Estimates, from a fitted model

For each compound: ML-estimated lattice thermal conductivity [W/(m K)]; ML-estimated volume per atom [Å³ per atom]; ML-estimated enthalpy of formation from the elements [eV per atom]
Sr₅Al₁.₆Ba₀.₄Sb₆ = 0.9 34 -1.0
Cu₀.₅₃Ag₀.₄₇InTe₂ = 2.0 31 -0.31
LuPbAu = 3.7 25 -0.67
ZnPAg = 1.3 17.2 -0.18
GeTeS = 2.2 28 -0.26
TiGe₂Se = 6.7 18.0 -0.65
Bi₁.₉Tl₀.₁Se₃ = 0.79 28 -0.30
Li₄CuSe₃ = 2.7 18.0 -1.1